Machine-learning estimates, not calculations

formula, functional, remark, work of separation [J/m²]
Pmmn Ag3Sn(001) on Pmn21 Cu3AsS4(110), ML-predicted r²SCAN+rVV10, this method failed a lab check: work of separation, 0.7
FeNi(101)/TcP₃(100), ML-predicted r²SCAN+rVV10, this method failed a lab check: work of separation, 3.1
Fm-3m ScS(100) on Fd-3m Si(110), ML-predicted r²SCAN+rVV10, this method failed a lab check: work of separation, 1.7
TaGe₂(0001)/Ge₂Sb₂Te₅(0001), ML-predicted r²SCAN+rVV10, this method failed a lab check: work of separation, 1.1
β-W(110)/YPt₃(111), ML-predicted r²SCAN+rVV10, -, 4.6
PdAs₂(110)/Zr₃AlN(001), ML-predicted r²SCAN+rVV10, -, 3
NbC(100)/NbB₂(101̄1), ML-predicted r²SCAN+rVV10, -, 2.3
RuO₂(100)/Nb(110) interface, ML-predicted r²SCAN+rVV10, "this method has passed no lab check, and failed one on pairs that react", 4.9
Fm-3m NdSe(100) on R-3m RbDyS2(0001), ML-predicted r²SCAN+rVV10, this method failed a lab check: work of separation, 0.2
VN(100)/PdCoO₂(011̄5), ML-predicted r²SCAN+rVV10, -, 2.2
ScNbO₄(110)/KrF₂(101), ML-predicted r²SCAN+rVV10, -, 0.7
P42/ncm AuBr(001) on P-3m1 CaMg2Sb2(0001), ML-predicted r²SCAN+rVV10, -, 0.4
monoclinic BiVO₄(010)/Sr₃GeO(010), ML-predicted r²SCAN+rVV10, -, 1.6
SmRh(100)/V₃B₄(001), ML-predicted r²SCAN+rVV10, -, 4.8
I41/a CaMoO4(001) on P41212 SiO2(001), ML-predicted r²SCAN+rVV10, -, 2.1
Fm-3m TiC(100) on Pmc21 AlGaN2(010) [wurtzite (10-10)], ML-predicted r²SCAN+rVV10, this method failed a lab check: work of separation, 1.5
TaB(001)/MgPd(110), ML-predicted r²SCAN+rVV10, -, 3.3
P63/mmc Pm(0001) on P-31m InSiTe3(0001), ML-predicted r²SCAN+rVV10, this method failed a lab check: work of separation, 1.9
SnF₄(001)/Li₃Sb(100), ML-predicted r²SCAN+rVV10, -, 1.5
Pm-3m VIr3(100) on C2/c LaNbO4(110), ML-predicted r²SCAN+rVV10, this method failed a lab check: work of separation, 1.4
Im-3m Nb(110) on Pnma Ni2Si(101), ML-predicted r²SCAN+rVV10, -, 4.5
C-terminated W₂C(110)/Zn(0001) interface, ML-predicted r²SCAN+rVV10, "this method has passed no lab check, and failed one on pairs that react", 2
Ir(100)/Cr₃C(011), ML-predicted r²SCAN+rVV10, -, 6
Hf₃Al₃C₅(0001)/Ba₂TiSi₂O₈(100), ML-predicted r²SCAN+rVV10, this method failed a lab check: work of separation, 1.4